Formula  Symmetry  Method  Elastic constant (C66) [GPa]
SrLa2ZrN (strontium lanthanum zirconium nitride)  P4/mmm  ML-r2SCAN+rVV10  31.6